At the ML-RPBE level, Ni2Pd (01-15) in #164 shows an adsorption energy of CO by RPBE of -1.41 eV.